Estimated by a model fitted to DFT

surrogate HSE06 predicts that Ag interstitial, q = +2 in ZrO2 (P42/nmc) (tetragonal) has a migration energy of 1.95 eV.